{"compound": "hexagonal SnRhU (11-21) surface", "space_group": "P-62m", "method": "an ML model of the study of adsorption in HSE06 (starting from r2SCAN's structures)", "ΔE_ads(OH) at the HSE06 level [eV]": -1.66}
{"compound": "CoRuGaSi", "space_group": "F-43m", "system": "(210) surface", "method": "ML-RPBE", "ΔE_OOH* (RPBE) [eV]": 3.15}
{"compound": "orthorhombic Rh5Ge3 (111) surface", "space_group": "Pbam", "method": "ML-RPBE", "RPBE-calculated hydrogen adsorption energy ΔE_H* [eV]": -0.50}
{"compound": "monoclinic Al7LaCa7Sr7BaGe (10-1) surface", "space_group": "P21/m", "method": "ML-r2SCAN", "DFT-r2SCAN adsorption energy of atomic hydrogen [eV]": -0.78}
{"compound": "monoclinic VMn2Te4 (31-2) surface", "space_group": "C2/m", "method": "ML-r2SCAN", "DFT-r2SCAN adsorption energy of atomic carbon [eV]": 4.01}
{"compound": "tetragonal Ga3CuSr (110) surface", "space_group": "I4mm", "method": "an ML model of the study of adsorption in HSE06 (starting from r2SCAN's structures)", "energy of chlorine adsorption with the Heyd–Scuseria–Ernzerhof (HSE06) functional [eV]": -1.84}
{"compound": "Li3In7", "space_group": "P63mc", "system": "(21-30) surface", "method": "ML-BEEF-vdW, on RPBE's structures", "ΔE_CH3* (BEEF-vdW) [eV]": 0.84}
{"compound": "rhombohedral FeNb3Ca2 (10-11) surface", "space_group": "R-3m", "method": "ML-r2SCAN", "ΔE_ads(NH3) at the r²SCAN level [eV]": -0.92}